Read every value below as a machine-learned estimate of what the stated method would give, not as a calculation or measurement. Some random noise has been added.

Estimated HSE06 puts the pairing energy (isolated neutral defects minus neutral pair, positive if bound) for HfO2 (P21/c) containing an extra B atom between lattice sites and interstitial N as nearest neighbours at 5.0 eV.
The estimated HSE06 value of the binding energy (cost of moving the two defects far apart, all species neutral) for Zn substituting for Ti and interstitial Ti in adjacent positions in the anatase TiO2 lattice is 4.6 eV.
The binding energy (cost of moving the two defects far apart, all species neutral) that estimated HSE06 assigns to Sc on the Al sublattice and the W-on-Al substitution in adjacent positions in the AlN (P63mc) lattice is about 1.3 eV.
The estimated HSE06 neutral complex binding energy for Li on the B sublattice paired with a vacancy on the B sublattice at nearest-neighbour distance in BAs (F-43m) is 1.45 eV.
If you need the pairing energy (isolated neutral defects minus neutral pair, positive if bound) for the Cl_C substitutional defect paired with Zr at an interstitial site at nearest-neighbour distance in SiC (P63mc), estimated HSE06 gives 1.4 eV.
For reference, the estimated HSE06 pair binding strength (energy by which the neutral pair lies below its separate neutral constituents) for the nearest-neighbour configuration of Br at a site normally held by O and the C_O substitutional defect in anatase TiO2 is 2.2 eV.
The estimated HSE06 value of the defect-defect binding energy for monolayer MoSe2 containing In substituting for Mo and an empty Se lattice site as nearest neighbours (remark: all defects neutral) is about 2.2 eV.
For a system consisting of Nb substituting for Mg adjacent to substitutional Bi on the O site in rock-salt MgO, the estimated HSE06 binding energy (cost of moving the two defects far apart, all species neutral) is about 5.4 eV.
The estimated HSE06 result for the binding energy (cost of moving the two defects far apart, all species neutral) of one Au atom in an interstitial position next to Sb on the C sublattice in SiC (F-43m) is 1.34 eV.
[estimated HSE06] The binding energy for substitutional C on the Ga site and Al at an interstitial site on neighbouring sites in zinc-blende GaP (remark: all defects neutral) is 2.3 eV.
The estimated HSE06 pair dissociation energy (energy needed to split the neutral pair into isolated neutral defects) for the first-neighbour pair formed by an interstitial C atom and one vanadium atom in place of a host B atom in BN (F-43m) is about 3.20 eV.
Based on estimated HSE06, the pair binding energy (energy of the isolated neutral defects minus that of the neutral pair) for an extra Ag atom between lattice sites immediately neighbouring substitutional Mo on the Hf site in polar orthorhombic HfO2 is estimated at about 4.1 eV.
In the case of the centre in monolayer WS2 resulting from the capture of an extra Hf atom on the monolayer by the V_S defect (remark: all defects neutral), the defect-defect binding energy from estimated HSE06 is about 2.60 eV.
Our estimated HSE06 estimate of the neutral-pair binding energy (positive when the pair is more stable than its separate neutral parts) for the 1NN complex of a single Sr atom replacing W with one F atom adsorbed on the sheet in monolayer WSe2 is about 1.8 eV.
